Calculated results with some random noise added

| formula | symmetry | case | theory | remark | result |
|---|---|---|---|---|---|
| 3C-SiC | F-43m | B_C substitution next to B on the Si site | approximate HSE06 | - | fixed-charge binding energy (q = -1) 0.42 eV |
| quartz (SiO2) | P3221 | C_O-Cu_i complex | approximate HSE06 | C_O–Cu_i(+3) may not be converged; the host may rearrange around C_O–Cu_i(+3) | transition level above valence band (+3/+2) 0.56 eV |